Machine-learning estimates, not calculations

| formula | space group | system | method | migration barrier [eV] |
|---|---|---|---|---|
| SiC | F-43m | arsenic migration by the vacancy mechanism, 3C, on C's site, paired with a vacancy of C, charge -1 | estimated r2SCAN | 4.46 |